ML-r2SCAN meta-GGA predicts that monoclinic O6PbSrTe2 (#15) has an ωLO,max at Γ of 764 cm⁻¹.